1L SnS supported on TiS2 by ML-r²SCAN+rVV10 with HSE06 band edges (remark: this method failed a lab check) => n-type barrier height 1.89 eV
1L HfS2 supported on Sc(0001) by ML-r²SCAN+rVV10 with HSE06 band edges (remark: this method failed a lab check) => n-type barrier height 0.34 eV